# Output of a DFT surrogate for materials that may not exist (not first-principles results)

We ran ML-r2SCAN+rVV10 on Al (001) in contact with Pd-terminated PdCoO<sub>2</sub> (0001) (remark: this method failed a lab check) and found that its work of separation is 5.5 J/m².

We ran ML-r2SCAN+rVV10 on amorphous LaO<sub>0.6</sub>N<sub>0.6</sub> (remark: a learned potential made the glass) and found that its Young's modulus is 63 GPa.

When La<sub>3</sub>Sc<sub>3</sub>Cr<sub>2</sub>C<sub>6</sub> in P-3m1 is calculated with ML-DFT-r2SCAN, the formation energy is -0.3 eV/atom.

We ran ML-r2SCAN+rVV10 with HSE06 band edges on Ir(001) on YTaO4(010) (M′-fergusonite structure) and found that its electron barrier is 1.7 eV.